Machine-learning estimates for known or invented materials.

sodium iodide (100) covered by titanium aluminum carbide 312 (0001) was studied in ML-r²SCAN+rVV10 with HSE06 band edges (remark: this method failed a lab check), where its electron barrier equals 0.29 eV.
hafnium disulfide (0001) covered by Hf5Te4 (100) was studied in ML-r²SCAN+rVV10 with HSE06 band edges (remark: this method failed a lab check), where its electron barrier equals 0.23 eV.
GeAsSe (001) covered by tungsten mononitride (0001) was studied in ML-r²SCAN+rVV10 with HSE06 band edges (remark: this method failed a lab check), where its electron barrier equals 1.25 eV.
Within ML-r²SCAN+rVV10 with HSE06 band edges, magnesium oxide (100) covered by tin (110) (remark: this method failed a lab check) is found to have an electron barrier of 4.44 eV.
Im-3m Nb(110) on P-1 HfZrO4(101) [baddeleyite (-101)] was studied in ML-r²SCAN+rVV10 with HSE06 band edges (remark: this method failed a lab check), where its electron barrier equals 1.09 eV.
Within ML-r²SCAN+rVV10 with HSE06 band edges, Fm-3m Ag(100) on R-3m YOF(0001) (remark: this method failed a lab check) is found to have an electron barrier of 2.86 eV.
Pnma Co2Si(100) on R-3m Sb2Te3(0001) was studied in ML-r²SCAN+rVV10 with HSE06 band edges (remark: this method failed a lab check), where its electron barrier equals -0.08 eV.
indium oxide (100) covered by LiGa (100) was studied in ML-r²SCAN+rVV10 with HSE06 band edges (remark: this method failed a lab check), where its electron barrier equals -0.46 eV.
scandium(III) selenide (001) covered by Pd20Te7 (10-11) was studied in ML-r²SCAN+rVV10 with HSE06 band edges (remark: this method failed a lab check), where its electron barrier equals 0.46 eV.
Within ML-r²SCAN+rVV10 with HSE06 band edges, boron subarsenide (0001) covered by silver (111) (remark: this method failed a lab check) is found to have an electron barrier of 1.58 eV.
Within ML-r²SCAN+rVV10 with HSE06 band edges, CaMg2Bi2 (0001) covered by rhenium (0001) (remark: this method failed a lab check) is found to have an electron barrier of 0.27 eV.
BST50 (100) [perovskite (110)] covered by gold (111) was studied in ML-r²SCAN+rVV10 with HSE06 band edges (remark: this method failed a lab check), where its electron barrier equals 0.46 eV.
BaMg2Bi2 (0001) covered by ruthenium (0001) was studied in ML-r²SCAN+rVV10 with HSE06 band edges (remark: this method failed a lab check), where its electron barrier equals 0.08 eV.
cadmium chloride (0001) covered by tantalum dioxide (100) was studied in ML-r²SCAN+rVV10 with HSE06 band edges (remark: this method failed a lab check), where its electron barrier equals 0.62 eV.
Fm-3m Pt(100) on I-42m Zr3GeO8(101) was studied in ML-r²SCAN+rVV10 with HSE06 band edges (remark: this method failed a lab check), where its electron barrier equals 2.82 eV.
Within ML-r²SCAN+rVV10 with HSE06 band edges, hexagonal molybdenum disulfide (0001) covered by hafnium (0001) (remark: this method failed a lab check) is found to have an electron barrier of 0.67 eV.